According to ML-DFT-r2SCAN, Na3PS4 (space group I-43m) has a square of the largest thickness-shear coupling factor k of 33.0 %.
According to ML-DFT-r2SCAN, InLuMg3O6 (space group R3m, rhombohedral) has a square of the largest thickness-shear coupling factor k of 1.2 %.
At the ML-DFT-r2SCAN level, In2MgO6Sn (space group R3, rhombohedral) shows a square of the largest thickness-shear coupling factor k of 1.2 %.
According to ML-r2SCAN+rVV10 and r2SCAN, MoSF4 (space group I4) has a square of the largest thickness-shear coupling factor k of 7.0 %.
According to ML-DFT-r2SCAN, Bi2GeO4 (space group Ama2, orthorhombic) has a square of the largest thickness-shear coupling factor k of 23.0 %.
At the ML-PBEsol+U level, O4ReZr (space group I4_1md, tetragonal) shows a square of the largest thickness-shear coupling factor k of 0.5 %.
At the ML-DFT-r2SCAN level, N2SnSr (space group I-42d, tetragonal) shows a square of the largest thickness-shear coupling factor k of 36.9 %.
According to ML-r2SCAN+rVV10 and r2SCAN, ordered InS0.5Se0.5 (space group P-6m2, hexagonal) has a square of the largest thickness-shear coupling factor k of 0.0 %.
At the ML-DFT-r2SCAN level, ordered ZrPtGa0.5Al0.5 (space group I-42d, tetragonal) shows a square of the largest thickness-shear coupling factor k of 0.3 %.
At the ML-DFT-r2SCAN level, HfMg7Mo2N10 (space group Pna2_1, orthorhombic) shows a square of the largest thickness-shear coupling factor k of 11.0 %.
At the ML-DFT-r2SCAN level, BaO9TiZr3 (space group P-6c2, hexagonal) shows a square of the largest thickness-shear coupling factor k of 0.3 %.
At the ML-DFT-r2SCAN level, ordered K4.5Rb1.5Cd0.75Hg0.25O4 (space group R3m, rhombohedral) shows a square of the largest thickness-shear coupling factor k of 0.8 %.